Estimated by a model fitted to DFT

Q: What does ML-predicted HSE06 give for an Y–Ti defect pair (YZr–TiZr) in HfZrO4 (hafnium zirconate) in Pc (atomically ordered alloy)?
A: The pairing energy ((Ti_Zr–Y_Zr) (q = -2) from Ti_Zr (q = -1) + Y_Zr (q = -1), positive if bound) is -0.11 eV.

Task: estimate the ML-HSE06 result for interstitial vanadium adjacent to the Te vacancy in zincblende cadmium(II) telluride in F-43m.
Answer: pairing energy ((V_Te–vanadium_i) (q = +1) from V_Te (q = 0) + vanadium_i (q = +1), positive if bound) 0.76 eV

Q: What does ML-estimated HSE06 give for a Cu–vacancy defect pair (Cu_i–V_Sn) in rutile tin(IV) oxide in P4_2/mnm?
A: The pairing energy ((V_Sn–Cu_i) (q = -1) from V_Sn (q = -2) + Cu_i (q = +1), positive if bound) is 4.69 eV.

Q: What does estimated HSE06 give for Hf on In's site next to S on O's site in bixbyite In2O3 in Ia-3?
A: The pairing energy ((Hf_In–S_O) (q = +3) from Hf_In (q = +1) + S_O (q = +2), positive if bound) is -0.84 eV.

Q: What does ML-HSE06 give for a Be–Sn defect pair (Be_i–Sn_Ga) in alpha-gallium mononitride?
A: The pairing energy (Fermi energy at the conduction band edge, positive if bound) is 0.06 eV.

Task: estimate the ML-HSE06 result for a S–P defect pair (SAs–PAs) in zincblende gallium monoarsenide in F-43m.
Answer: pairing energy (neutral pair from neutral constituents, positive if bound) -0.01 eV

Q: What does ML-HSE06 give for a P–Al defect pair (PGa–AlIn) in CuAu-I ordered InGaAs2 in P-4m2 (atomically ordered alloy)?
A: The pairing energy ((Al_In–P_Ga) (q = 0) from Al_In (q = 0) + P_Ga (q = 0), positive if bound) is 0.07 eV.

Task: estimate the ML-estimated HSE06 result for Sn on Si's site next to interstitial K in alpha-quartz SiO2 in P3221.
Answer: pairing energy ((Sn_Si–K_i) (q = -1) from Sn_Si (q = 0) + K_i (q = -1), positive if bound) 3.42 eV